Surrogate-model predictions (not first-principles results)

When O8 Pt3 V1 (P63mc, #186) (T = 300 K) is calculated with ML-r²SCAN, the frequency below which heat is carried (90%) is 133 cm-1.
We ran ML-r²SCAN on BaTi6S13 (P-1) (at 300 K) and found that its frequency below which heat is carried (90%) is 184 cm-1.
When Dy2 O1 Te2 (Pnma, #62) (T = 300 K) is calculated with ML-r²SCAN, the frequency below which heat is carried (90%) is 127 cm-1.
We ran ML-r2SCAN+rVV10 on Mg2TeSe (P63/mmc) (at 300 K) and found that its frequency below which heat is carried (90%) is 140 cm-1.
We ran ML-r²SCAN on Ga2SeS2O2 (I4/m) (at 300 K) and found that its frequency below which heat is carried (90%) is 128 cm-1.
When Fe2 O3 S1 Se3 Te1 (P21, #4) (T = 300 K) is calculated with ML-r2SCAN+U, the frequency below which heat is carried (90%) is 104 cm-1.
We ran ML-r2SCAN+rVV10 on Cs2MoO4 (Pnma) (at 300 K) and found that its frequency below which heat is carried (90%) is 105 cm-1.
When Ca1 Cu2 F6 (P-31m, #162) (T = 300 K) is calculated with ML-r2SCAN+U, the frequency below which heat is carried (90%) is 185 cm-1.
We ran ML-r²SCAN on Rh1 Sn1 Te1 (P21/c, #14) (T = 300 K) and found that its frequency below which heat is carried (90%) is 112 cm-1.
We ran ML-r2SCAN+U on Ge1 Li4 O38 V3 W7 Y7 (P1, #1) (T = 300 K) and found that its frequency below which heat is carried (90%) is 133 cm-1.
When Ba2 N3 Sb1 (Cmc21, #36) (T = 300 K) is calculated with ML-r²SCAN, the frequency below which heat is carried (90%) is 198 cm-1.
We ran ML-r²SCAN on Ba1 O19 Ta3 Tl3 W2 (P21, #4) (T = 300 K) and found that its frequency below which heat is carried (90%) is 271 cm-1.
We ran ML-r²SCAN on EuCrAuO6 (P-31c) (at 300 K) and found that its frequency below which heat is carried (90%) is 154 cm-1.
We ran ML-r2SCAN+U on Ra2FeSbO6 (P21/c) (at 300 K) and found that its frequency below which heat is carried (90%) is 213 cm-1.
We ran ML-r²SCAN on C2 Ca1 Si1 (Pbca, #61) (T = 300 K) and found that its frequency below which heat is carried (90%) is 223 cm-1.
When Ca2 Mn1 O6 Zr1 (P21/c, #14) (T = 300 K) is calculated with ML-r2SCAN+U, the frequency below which heat is carried (90%) is 248 cm-1.
When Mg1 Mn2 O6 Pb1 (R3, #146) (T = 300 K) is calculated with ML-r2SCAN+U, the frequency below which heat is carried (90%) is 188 cm-1.
When Al1 O6 Rh1 Sr3 (R-3c, #167) (T = 300 K) is calculated with ML-r²SCAN, the frequency below which heat is carried (90%) is 235 cm-1.
We ran ML-r²SCAN on Hf1 La2 O6 Zn1 (P21/c, #14) (T = 300 K) and found that its frequency below which heat is carried (90%) is 186 cm-1.
When Cs3K2AgBi2 (R-3m) (at 300 K) is calculated with ML-r²SCAN, the frequency below which heat is carried (90%) is 59.0 cm-1.
We ran ML-r²SCAN on Mg1 O6 Sb2 (P-31m, #162) (T = 300 K) and found that its frequency below which heat is carried (90%) is 240 cm-1.
When S1 Se1 W1 (P-6m2, #187) (T = 300 K) is calculated with ML-r2SCAN+rVV10, the frequency below which heat is carried (90%) is 130 cm-1.
When SrRhSbO6 (P312) (at 300 K) is calculated with ML-r²SCAN, the frequency below which heat is carried (90%) is 168 cm-1.
We ran ML-r2SCAN+U on Ba2 Cr1 O6 Sb1 (Fm-3m, #225) (T = 300 K) and found that its frequency below which heat is carried (90%) is 215 cm-1.